A fitted model's guesses for known or invented materials (not calculations)

In3O12Ta3Y2 in No. 189; ML-r²SCAN; universal anisotropy index A^U: 0.170
OPScZn in No. 166, P-on-O antisite (P_{O}), in the growth that favours it most; ML-r2SCAN with HSE06 band edges (remark: further charges may be stable); energy of formation for net charge 0 with the electron chemical potential at the VBM: 2.69 eV
indium barium magnesium oxide (In2Ba2MgO6) in No. 139; ML-HSE; predicted direct band gap: 2.69 eV
Ba2Ga2Hf2N3Th4 in No. 12; ML-r²SCAN; ρλ along the most favorable axis: 25.0 ×10⁻¹⁶ Ω m²
SnS(100)/La2Si2O7(011); ML-r2SCAN+rVV10 with HSE06 band edges; conduction band offset (SnS relative to La2Si2O7): -3.33 eV
TiVCo2Sb2 in P21/c; ML-r²SCAN; Young's modulus: 175 GPa
C4N4PtZn in No. 132; ML-r2SCAN+rVV10; stiffness matrix element C66: 11.0 GPa
glassy Al0.51Ti0.28Sr0.13Hf0.08O1.615; ML-r2SCAN+rVV10 (remark: a learned potential made the glass); average coordination number of the cations: 5.30
potassium vanadium iodide (K5VI8) in No. 65; ML-r2SCAN+U+rVV10 shifted to the HSE06 gap; energy at which direct absorption first reaches 10 per micrometre: 3.26 eV
radium hafnium oxide (Ra2Hf7O16) in No. 148; ML-HSE; reflectance R (hν < Eg): 0.114
Y8GePSe6 in R3; ML-r²SCAN; imaginary dielectric function ε2 (interband only) at 1.25 eV: 3.40
intermetallic Sr2Pt7 in No. 166; ML-r²SCAN; E_coh: 5.53 eV per atom
AlGa2O3F3 in P21/m; ML-r2SCAN+rVV10; density of states effective mass of holes: 6.5 m_0
FeO12Sr2V3 in No. 15; ML-r2SCAN+U shifted to the HSE06 gap; static index of refraction (electronic only): 2.22
intermetallic Ca2Ag7 in No. 63; ML-r²SCAN; K/μ: 2.88
CN2Ti3 in No. 194; ML-r²SCAN; average sound velocity: 6.72 km/s